Predictions of a model fitted to DFT for possibly hypothetical materials.

1. Eu2Ru(SO4)2(TeO3)2 (P-1): ML-r2SCAN+U lowest plasma frequency 0.1 eV
2. tetragonal Ni₂Ho₅Sb (I4/mcm, #140): ML-DFT (r2SCAN) lowest plasma frequency 2.0 eV
3. orthorhombic Hf₂Zn₃FeSb₂Pt₃ (Cmmm, #65): ML-DFT (r2SCAN) lowest plasma frequency 1.8 eV
4. tetragonal CrTi₄N₃ (P4/mmm, #123): ML-DFT (r2SCAN) lowest plasma frequency 2.3 eV
5. tetragonal Pd₂CaSiP (P4/nmm, #129): ML-DFT (r2SCAN) lowest plasma frequency 4.2 eV
6. Y5Ga2Sn2 (Cmce): ML-DFT (r2SCAN) lowest plasma frequency 1.5 eV
7. Sr2CaPaTe4 (P2/m): ML-r2SCAN+rVV10 lowest plasma frequency 1.2 eV
8. Ga2InSn2 (P4/mbm): ML-DFT (r2SCAN) lowest plasma frequency 7.3 eV
9. tetragonal CuLi₃Rh₄ (P4/mmm, #123): ML-DFT (r2SCAN) lowest plasma frequency 3.3 eV
10. RhNi4Pt3 (P-3c1): ML-DFT (r2SCAN) lowest plasma frequency 4.8 eV
11. orthorhombic PbBa₄S₂ (Cmcm, #63): ML-r2SCAN+rVV10 lowest plasma frequency 0.3 eV
12. tetragonal Rh₅Zn₂B₂P (P4/mbm, #127): ML-DFT (r2SCAN) lowest plasma frequency 2.5 eV
13. orthorhombic Rh₂CoFe₃ (Pmmn, #59): ML-DFT (r2SCAN) lowest plasma frequency 5.0 eV
14. trigonal Co₂GaTiZr (P31m, #157): ML-DFT (r2SCAN) lowest plasma frequency 2.2 eV
15. orthorhombic Zn₃Fe₂V₃ (Immm, #71): ML-DFT (r2SCAN) lowest plasma frequency 1.8 eV
16. Al4VMn5 (P4/mmm): ML-DFT (r2SCAN) lowest plasma frequency 2.7 eV